{"compound": "crystalline Mo3Ru deposited on a-ZrO2, interfacial oxygen 4.5 nm⁻²", "method": "ML-r2SCAN", "remark": "a learned potential made the glass; this method failed a lab check", "effective workfunction Φ_eff [eV]": 4.38}
{"compound": "CsRbNa2HfO4", "space_group": "Ima2", "system": "Va_Na center", "method": "ML-r2SCAN with HSE06 band edges", "remark": "further charges may be stable", "(0/−1) level relative to the valence band maximum [eV]": 1.37}
{"compound": "RbGdZnS3", "space_group": "Cmcm", "system": "Va_Rb center, defect formation energy minimized over growth conditions", "method": "ML-r2SCAN+rVV10 with HSE06 band edges", "remark": "further charges may be stable", "ΔHf (EF = E_VBM + Eg/2) [eV]": 0.10}
{"compound": "amorphous Si43Sr22Ti19B16 oxide", "method": "ML-r2SCAN+rVV10", "remark": "a learned potential made the glass", "formation energy [eV atom⁻¹]": -3.07}
{"compound": "K8Na3Os13", "space_group": "R-3m", "method": "ML-r2SCAN", "rigidity modulus [GPa]": 11.4}
{"compound": "MgGeAs2(100) [I-42d]/SrN2O6(111) [Pa-3] interface", "method": "ML-r2SCAN+rVV10", "remark": "this method failed a lab check", "work per unit area to separate the interface into two free surfaces [J/m^2]": 0.50}
{"compound": "Fm-3m Pb(110) on Pnma ScAlO3(110)", "method": "ML-r2SCAN+rVV10 with HSE06 band edges", "remark": "this method failed a lab check", "electron Schottky barrier [eV]": 2.61}
{"compound": "Ba2SrTe3S9(100)", "space_group": "Pnma", "system": "from the bulk band edges", "method": "ML-r2SCAN+rVV10", "ionization potential (IP) [eV]": 5.16}
{"compound": "amorphous Mg0.8Al0.2O1.1 on 4H-SiC", "method": "ML-r2SCAN with hybrid band edges", "remark": "a learned potential made the glass; this method failed a lab check", "electron barrier from 4H-SiC into Mg0.8Al0.2O1.1 [eV]": 0.13}
{"compound": "Sr2(O2)F2", "space_group": "C2/m", "method": "ML-r2SCAN+rVV10", "ΔEf [eV atom⁻¹]": -3.19}
{"compound": "Mg3TiIn8Sn4Zn16", "space_group": "I-4m2", "method": "ML-HSE06", "estimated energy band gap [eV]": 0.00}
{"compound": "Sr3Sc3Sb4", "space_group": "P321", "method": "ML-r2SCAN", "rigidity modulus [GPa]": 24.9}
{"compound": "ZnSe0.125S0.875/GaP0.1875As0.8125 heterojunction (substrate: GaP0.9375Sb0.0625(110))", "method": "ML-HSE06 + SOC", "remark": "this method failed a lab check", "electron barrier from ZnS0.875Se0.125 into GaAs0.8125P0.1875 [eV]": 0.00}
{"compound": "Bi3Te3AsSe3", "space_group": "P1", "method": "ML-r2SCAN", "estimated energy band gap [eV]": 0.64}
{"compound": "Pd3Te2(010) [Cmcm]/ScAs(100) [Fm-3m] interface", "method": "ML-r2SCAN+rVV10", "remark": "this method failed a lab check", "work per unit area to separate the interface into two free surfaces [J/m^2]": 1.37}
{"compound": "silicon lanthanum tantalum oxide glass (La/(Si+La+Ta) = 0.14, Ta/(Si+La+Ta) = 0.07)", "method": "ML-r2SCAN", "remark": "a learned potential made the glass", "estimated Eg including tail states [eV]": 4.35}
{"compound": "C(0001) [P6_3/mmc] contact on SrCO3(100) [Pnma]", "method": "ML-r2SCAN+rVV10 with HSE06 band edges", "remark": "this method failed a lab check", "electron Schottky barrier [eV]": 3.77}
{"compound": "K2Hf3N4Te", "space_group": "P4/nmm", "method": "ML-r2SCAN", "estimated energy band gap [eV]": 0.85}
{"compound": "RbAuCl4 (rubidium tetrachloroaurate)", "space_group": "P-1", "system": "(001) facet", "method": "ML-r2SCAN+rVV10", "ionization potential (IP) [eV]": 6.97}
{"compound": "crystalline MoNbN2 deposited on a-ZrO2, interfacial oxygen 2 nm⁻²", "method": "ML-r2SCAN", "remark": "a learned potential made the glass; this method failed a lab check", "effective workfunction Φ_eff [eV]": 4.31}
{"compound": "Nb–Ge–Te glass (28 at.% Nb, 39 at.% Ge and 33 at.% Te)", "method": "ML-r2SCAN with HSE06's shift", "remark": "a learned potential made the glass; this method failed a lab check", "estimated Tauc gap energy ET [eV]": 1.35}
{"compound": "MgAu2SnS4", "space_group": "Cc", "method": "ML-HSE06", "estimated energy band gap [eV]": 2.06}
{"compound": "WZnAlInOx glass (W:Zn:Al:In = 37:31:22:10)", "method": "ML-r2SCAN+rVV10", "remark": "a learned potential made the glass", "formation energy [eV atom⁻¹]": -2.26}
{"compound": "Hf5Zr10Sn9", "space_group": "P1", "method": "ML-PBEsol + SOC", "room-temperature resistivity [micro-ohm cm]": 80}
{"compound": "PbTi0.75Hf0.25O3/LaScO3 heterojunction (substrate: PbHf0.25Ti0.75O3(001))", "method": "an ML model of a dielectric-dependent hybrid + SOC", "remark": "this method failed a lab check", "hole barrier from PbHf0.25Ti0.75O3 into LaScO3 [eV]": 0.95}
{"compound": "SiYTaOx glass (Si:Y:Ta = 53:31:16)", "method": "an ML model of a learned potential", "mass density [g/cc]": 4.10}
{"compound": "Hf7Nb48Sb2Mo7", "space_group": "P-3m1", "method": "ML-r2SCAN", "ΔEf [eV atom⁻¹]": -0.04}
{"compound": "CoAg2Zn5", "space_group": "I4/mmm", "system": "(116) surface", "method": "ML-r2SCAN", "work function Φ [eV]": 4.41}
{"compound": "LuScPRu2W", "space_group": "P1", "method": "ML-r2SCAN", "ΔEf [eV atom⁻¹]": -0.71}
{"compound": "RbAuS2", "space_group": "P4/mbm", "method": "ML-r2SCAN+rVV10", "hole effective mass mp* [m₀]": 1.41}
{"compound": "Ba3Al3Ga3Te4S8", "space_group": "P3_221", "system": "Mg_Ga center", "method": "ML-DD-RSH-CAM", "remark": "further charges may be stable", "(0/−1) level relative to the valence band maximum [eV]": 0.77}
{"compound": "Al-N glass (N/(N+O) = 1)", "method": "ML-r2SCAN", "remark": "a learned potential made the glass", "ε(0)": 10.6}